Within ML-r²SCAN+U shifted to the HSE06 gap, monoclinic Sr2Cd2Co3Ru3O16 (space group C2/m) is found to have an efficiency of an ideal solar cell 0.5 μm thick by direct absorption of 25 %.

Within ML-r²SCAN+rVV10 shifted to the HSE06 gap, monoclinic rubidium copper tantalum selenide Rb3Cu3Ta2Se8 (space group C2/c) is found to have an efficiency of an ideal solar cell 0.5 μm thick by direct absorption of 5 %.